Properties predicted by machine learning for known or invented materials

1. O8 Sc2 Ta1 V1 in I-4m2: ML-r²SCAN shear modulus of elasticity 62 GPa
2. Hg1 S9 V6 in I-42m: ML-r²SCAN shear modulus of elasticity 36.0 GPa
3. BaGa4Ge6 in I-42m: ML-r²SCAN shear modulus of elasticity 41.2 GPa
4. As3 Nb1 Ni2 Ti1 in Pmm2: ML-r²SCAN shear modulus of elasticity 74 GPa
5. Cu1 In2 N5 Si2 in Aea2: ML-r²SCAN shear modulus of elasticity 84 GPa
6. F6 Gd1 Y1 in P-6: ML-r²SCAN shear modulus of elasticity 54 GPa
7. Co1 Ni3 Sn2 in P-42m: ML-r²SCAN shear modulus of elasticity 42.2 GPa
8. Cs1 Cu1 Te3 Zr1 in Cmcm: ML-r²SCAN+rVV10 shear modulus of elasticity 19.8 GPa
9. Co14 Hg3 Th3 Y4 in I-43m: ML-r²SCAN shear modulus of elasticity 36.1 GPa
10. Ge1 Sb1 Y2 in Cmcm: ML-r²SCAN+rVV10 shear modulus of elasticity 43.8 GPa
11. Ag1 In3 La2 in P3m1: ML-r²SCAN shear modulus of elasticity 35.3 GPa
12. (H3O)Br·H2O in P2_1/c: ML-r²SCAN+rVV10 shear modulus of elasticity 7.1 GPa
13. Mg1 Mo3 Pd2 Sc2 in Cm: ML-r²SCAN shear modulus of elasticity 54 GPa
14. Y3Cu3Sb4 in I-43d: ML-r²SCAN shear modulus of elasticity 55 GPa
15. Bi1 Mn1 O6 Re1 in P-31c: ML-r²SCAN shear modulus of elasticity 50 GPa
16. Li7 Mn20 O40 in Cm: ML-r²SCAN shear modulus of elasticity 66 GPa
17. In1 Sb4 Sc1 Sr3 in P2_12_12_1: ML-r²SCAN shear modulus of elasticity 20.6 GPa
18. CoPtSO4 in Imma: ML-r²SCAN shear modulus of elasticity 46.4 GPa
19. Cu2 O7 Ra3 in I4/mmm: ML-r²SCAN+rVV10 shear modulus of elasticity 44.0 GPa
20. Hf1 Pd9 Ti2 in P4/mmm: ML-r²SCAN shear modulus of elasticity 93 GPa
21. B4 Rh4 Y1 in P4_2/nmc: ML-r²SCAN shear modulus of elasticity 97 GPa
22. Ba1 Hf2 Pt2 Rh2 Ti1 in P1: ML-r²SCAN shear modulus of elasticity 33.2 GPa
23. Sc9As5O5 in P4/n: ML-r²SCAN+rVV10 shear modulus of elasticity 63 GPa
24. Li2 O3 Sr2 in I4/mmm: ML-r²SCAN shear modulus of elasticity 51 GPa